Estimates from a network trained on simulations (not calculations).

Within ML-DFT-r2SCAN, orthorhombic La₃Yb₁₀In₁₂Pd₆Au₆ (Immm) is found to have a reflectivity at 450 nm of 52 %. Within ML-r2SCAN+rVV10 shifted to the HSE06 gap, C2H8AuFN4S2 (C2/c) is found to have a direct absorption onset at α = 1 μm⁻¹ of 3.9 eV. Within ML-DFT-r2SCAN, Sc4Cr2TeSO16 (C2/m) is found to have an energy separation to the next valence band of the same spin of 0.10 eV. Within ML-DFT-r2SCAN, a neutral missing Bi atom in orthorhombic BiGa₃O₆ (Pbcm) (Bi-rich) is found to have an E_f (unrelaxed) of 9 eV. trigonal K₂Cr₂HAsO₁₀ (P3₂21) was studied in ML-r2SCAN shifted to the HSE06 gap, where its refractive index at 589 nm (E ⊥ c) equals 1.9. hexagonal AuSc₂GaO₅ (P6̄m2) was studied in ML-DFT-r2SCAN, where its electron m* (∥ c) equals 0.7 m0. Within ML-r2SCAN+rVV10, HgAcGaTe4 (I-4) is found to have an electron eff. mass (ab plane) of 0.3 m0. cubic HfGe (P2₁3) was studied in ML-DFT-r2SCAN, where its ω_max equals 231 1/cm. Within ML-DFT-r2SCAN, cubic Al₇Ga (Fm3̄m) is found to have a DOS at the Fermi level of 0.36 per eV per atom. Within ML-DFT-HSE06, orthorhombic TiPdO₂F₄ (Cmme) is found to have a magnetic moment per atom of 0.00 μB per atom. MnV2NiO7 (P212121) was studied in ML-r2SCAN+U, where its θD (from mean phonon frequency) equals 744 K. Within ML-r2SCAN+rVV10 with HSE06 band edges, Pm3̄m LaPd₃(111) on C2/c Ta₂O₅(111) (remark: this method failed a lab check) is found to have a p-type SBH of 4.0 eV.